* cubic MgSe<sub>2</sub> [Pa-3, cubic], antimony on the selenium site (Sb<sub>Se</sub>): ML-r2SCAN with HSE06 band edges (remark: further charges may be stable) transition level above valence band (0/-1) 1.28 eV
* orthorhombic KNa<sub>2</sub>BO<sub>3</sub> [Pmmn, orthorhombic], nickel on the oxygen site (Ni<sub>O</sub>): ML-HSE (remark: further charges may be stable) transition level above valence band (0/-1) 3.82 eV
* orthorhombic Rb<sub>2</sub>S<sub>3</sub> [Pnma, orthorhombic], phosphorus on the sulfur site (P<sub>S</sub>): ML-r2SCAN+rVV10 with HSE06 band edges (remark: further charges may be stable) transition level above valence band (0/-1) 1.63 eV
* monoclinic CdSnSbP [Cc, monoclinic], oxygen on the phosphorus site (O<sub>P</sub>): ML-r2SCAN+rVV10 with HSE06 band edges (remark: further charges may be stable) transition level above valence band (0/-1) 0.30 eV
* SrFe2O4 [P21/m], interstitial H: ML-DD-RSH-CAM (remark: further charges may be stable) transition level above valence band (0/-1) 4.02 eV
* nowackiite (Cu<sub>6</sub>Zn<sub>3</sub>As<sub>4</sub>S<sub>12</sub>), magnesium on the arsenic site (Mg<sub>As</sub>): ML-r2SCAN with HSE06 band edges (remark: further charges may be stable) transition level above valence band (0/-1) 0.07 eV
* SrCa2TeO6 [P21/c], In on Ca's site: ML-r2SCAN with HSE06 band edges (remark: further charges may be stable) transition level above valence band (0/-1) 3.91 eV
* tetragonal LaCuOTe [P4/nmm, tetragonal], vacancy on the tellurium sublattice (V<sub>Te</sub>): ML-DD-RSH-CAM (remark: further charges may be stable) transition level above valence band (0/-1) 1.88 eV
* monoclinic CuGaTeSe [Cc, monoclinic], magnesium on the gallium site (Mg<sub>Ga</sub>): ML-r2SCAN+rVV10 with HSE06 band edges (remark: further charges may be stable) transition level above valence band (0/-1) 0.01 eV
* CaF2 [Pnma], Li on Ca's site: ML-HSE (remark: further charges may be stable) transition level above valence band (0/-1) 1.13 eV
* cubic ZnBe<sub>3</sub>Se<sub>4</sub> [P-43m, cubic], vacancy on the beryllium sublattice (V<sub>Be</sub>): ML-HSE (remark: further charges may be stable) transition level above valence band (0/-1) 0.66 eV
* rhombohedral CdGa<sub>4</sub>As<sub>4</sub>Se [R3m, rhombohedral], tin on the arsenic site (Sn<sub>As</sub>): ML-DD-RSH-CAM (remark: further charges may be stable) transition level above valence band (0/-1) 0.39 eV
* orthorhombic perovskite PbZrO<sub>3</sub> [Pbam, orthorhombic], niobium on the zirconium site (Nb<sub>Zr</sub>): ML-r2SCAN with HSE06 band edges (remark: further charges may be stable) transition level above valence band (0/-1) 3.45 eV
* Ti₂Ni₂AlBi [I4̄2d, tetragonal], N replacing Bi (NBi): ML-r2SCAN with HSE06 band edges (remark: further charges may be stable) transition level above valence band (0/-1) 0.36 eV
* tetragonal MgSiAs<sub>2</sub> [I-42d, tetragonal], arsenic on the magnesium site (As<sub>Mg</sub>): ML-r2SCAN with HSE06 band edges (remark: further charges may be stable) transition level above valence band (0/-1) 1.34 eV
* orthorhombic MgAl<sub>2</sub>GeP<sub>4</sub> [Pmn2<sub>1</sub>, orthorhombic], phosphorus on the aluminum site (P<sub>Al</sub>): ML-r2SCAN+rVV10 with HSE06 band edges (remark: further charges may be stable) transition level above valence band (0/-1) 2.10 eV